Ca4Er3Ag5SnSe13 (P1, No. 1) / ML-r2SCAN+rVV10 / m_h* 0.62 mₑ
NiAl(110)–single-layer SnSe2 interface / ML-r2SCAN+rVV10 with HSE06 band edges (remark: this method failed a lab check) / E_c − E_F at the interface 0.36 eV